Compound; Space group; System; Theory; Remark; Result
fcc Au; -; dilute-limit La incorporation; ML-r2SCAN meta-GGA; -; impurity solution energy relative to its pure element -2.16 eV
hexagonal Hf2Zr2Al3; #191; (10-11)-oriented surface; ML-r2SCAN meta-GGA; -; r2SCAN-calculated fluorine adsorption energy ΔE_F -2.67 eV
TaC(100)–monolayer InSe interface; -; -; ML-r2SCAN+rVV10; -; work of adhesion W_adh for rigid separation 0.57 J m-2
SiO2(100) [P41212]/rhombohedral LiRhO2(10-14); -; -; ML-r2SCAN+rVV10 with HSE06 band edges; -; hole barrier from the film into the substrate -2.61 eV
tetragonal Ag3BiO3; #80; (100)-oriented surface; ML-r2SCAN meta-GGA; -; E_surf 0.52 J m-2
monoclinic MgP2O6; #15; nitrogen replacing oxygen; ML-r2SCAN with HSE06 band edges; further charges may be stable; acceptor ionization energy (0/−) 2.62 eV
hexagonal TiMoP; #189; Mo–Ti exchange defect, charge: 0; ML-r2SCAN meta-GGA; -; formation energy of a close antisite pair 1.53 eV
S0.59Se0.37Si0.04 glass; -; -; ML-r2SCAN+rVV10; a learned potential made the glass; E 10.6 GPa